Estimates for ideal, clean interfaces

orthorhombic Nb₃B₄(001) on top of C15 PrMg₂(111) was studied in estimated r2SCAN+rVV10, where its W_sep equals 2.91 J m⁻².
Cmcm Y3Ge4(001) on R-3m Sr2NI(0001) was studied in estimated r2SCAN+rVV10 (remark: this method failed a lab check: work of separation), where its W_sep equals 0.46 J m⁻².
Within estimated r2SCAN+rVV10, W(110) on top of antifluorite-type Li₂O(111) (remark: this method failed a lab check: a work of adhesion's change between two substrates) is found to have a W_sep of 0.5 J m⁻².
Im-3m Cs(110) on R-3m MoB2(01-12) was studied in estimated r2SCAN+rVV10, where its W_sep equals 1.1 J m⁻².
Within estimated r2SCAN+rVV10, P63/mmc La(0001) on Pm-3m HoMg(110) is found to have a W_sep of 1.78 J m⁻².
Within estimated r2SCAN+rVV10, Imm2 Cu2SnTe3(010) on F-43m InAs(110) (remark: this method failed a lab check: work of separation) is found to have a W_sep of 1.02 J m⁻².
fcc Pt(111) on top of oP₁₀-CrB₄(001) was studied in estimated r2SCAN+rVV10, where its W_sep equals 4.7 J m⁻².
tetragonal PtS(101) on top of monoclinic LaNbO₄(110) was studied in estimated r2SCAN+rVV10, where its W_sep equals 0.7 J m⁻².
I4/mcm W2B(001) on Pmc21 AlInN2(100) [wurtzite (11-20)] was studied in estimated r2SCAN+rVV10 (remark: this method failed a lab check: work of separation), where its W_sep equals 3.74 J m⁻².
Within estimated r2SCAN+rVV10, cubic PdCu₃(100) on top of tetragonal Cu₂ZnGeS₄(110) (remark: this method failed a lab check: work of separation) is found to have a W_sep of 1.33 J m⁻².
Within estimated r2SCAN+rVV10, fcc Pt(100) on top of orthorhombic PbO(100) (remark: this method failed a lab check: work of separation) is found to have a W_sep of 1.29 J m⁻².
Within estimated r2SCAN+rVV10, cubic MgAg(100) on top of cubic HoTl(110) is found to have a W_sep of 1.86 J m⁻².